Machine-learning estimates, not calculations

We ran estimated r2SCAN+rVV10 on Pnma ZrPtGe(100) on Pnma PtGe(001) and found that its work of separation is 3.3 J m-2.

We ran estimated r2SCAN+rVV10 on P63/mmc Tc(0001) on C2/c ZnSiO3(110) (remark: this method failed a lab check: work of separation) and found that its work of separation is 1.8 J m-2.

When W-ended WC(0001) covered by Ca(001) is calculated with estimated r2SCAN+rVV10 (remark: this method has passed no lab check, and failed one on pairs that react), the work of separation is 2.1 J m-2.

We ran estimated r2SCAN+rVV10 on CaBr$_2$(010) (Pnnm) covered by Mo$_5$Si$_3$(100) (I4/mcm) (remark: this method failed a lab check: work of separation) and found that its work of separation is 0.8 J m-2.

We ran estimated r2SCAN+rVV10 on OsAl$_2$(001) (I4/mmm) covered by K$_2$PdCl$_6$(100) (Fm$\bar{3}$m) and found that its work of separation is 1.5 J m-2.

When MgSiAs$_2$(110) (I$\bar{4}$2d) covered by Co$_2$Si(101) (Pnma) is calculated with estimated r2SCAN+rVV10 (remark: this method failed a lab check: work of separation), the work of separation is 2.6 J m-2.

When RbF(100) (Fm$\bar{3}$m) covered by AuZn(111) (Pm$\bar{3}$m) is calculated with estimated r2SCAN+rVV10 (remark: this method failed a lab check: work of separation), the work of separation is 0.4 J m-2.

When KLuS$_2$(0001) (R$\bar{3}$m) covered by Mo$_2$C(101) (Pbcn) is calculated with estimated r2SCAN+rVV10 (remark: this method failed a lab check: work of separation), the work of separation is 0.5 J m-2.